compound  symmetry  method  remark  log-log slope of magnetic moment versus volume
BaCrF<sub>5</sub>  P2<sub>1</sub>2<sub>1</sub>2<sub>1</sub>, #19  ML-r²SCAN+U  -  0.0
MnMg<sub>5</sub>  Cmmm, #65  ML-r²SCAN  -  0.4
La12Mg6Zn3Ir2Rh  I4/mmm  ML-r²SCAN  -  4.1
NbCuAs  P-1  ML-r²SCAN  -  4.1
RbVCo<sub>3</sub>I<sub>9</sub>  Pna2<sub>1</sub>, #33  ML-r²SCAN+U+rVV10  -  0.1
Mg<sub>2</sub>Co<sub>3</sub>AsS<sub>8</sub>  R-3m, #166  ML-r²SCAN  -  1.6
CoRh<sub>2</sub>Ge<sub>5</sub>  Fmmm, #69  ML-r²SCAN  -  4.7
NdNiCuF<sub>6</sub>  P-31c, #163  ML-r²SCAN  4f moments left out  0.0
Mg3MnIn4F14  R-3  ML-r²SCAN+U  -  0.0
Mg<sub>3</sub>Mn<sub>3</sub>PdO<sub>8</sub>  R-3m, #166  ML-r²SCAN+U  -  0.2
Mo<sub>3</sub>Al<sub>5</sub>O<sub>16</sub>  P2, #3  ML-r²SCAN+U  -  0.4
C<sub>5</sub>H<sub>4</sub>VS<sub>4</sub>  Imm2, #44  ML-r²SCAN+rVV10  -  0.2
Ni<sub>4</sub>InSb  Cmcm, #63  ML-r²SCAN  -  6.8
Nb2VIr  P4/mmm  ML-r²SCAN  -  9.0
Mg<sub>5</sub>Co<sub>13</sub>SiB<sub>2</sub>  P-4m2, #115  ML-r²SCAN  -  1.0
Ti<sub>2</sub>Cr<sub>2</sub>C<sub>3</sub>  C2/m, #12  ML-r²SCAN  -  3.6
MgTi4V14Cr3O38  Amm2  ML-r²SCAN+U  -  0.3
GaCrTe<sub>3</sub>  C2/c, #15  ML-r²SCAN  -  0.5
Al2Fe9Co2Ni3  P1  ML-r²SCAN  -  0.6
LiCu2AlP2O8(OH)2  C2/c  ML-r²SCAN  -  0.0
Ni<sub>2</sub>CoSn  F-43m, #216  ML-r²SCAN  -  0.9
ScBRu<sub>2</sub>Rh<sub>2</sub>Au  P-6m2, #187  ML-r²SCAN  -  5.2
CaCo<sub>2</sub>AlSi<sub>2</sub>  Pmm2, #25  ML-r²SCAN  -  3.9
CuPt7O12  Im-3  ML-r²SCAN+U  -  0.7